La₃ScO₆ (P42₁2) was studied in ML-DFT-HSE06, where its ε_inf equals 3.84.